Properties predicted by machine learning for known or invented materials (not simulated directly):

When the (100) face of IrZrAs (Imm2) is calculated with ML-r2SCAN, the E_vac − E_F is 4.10 eV.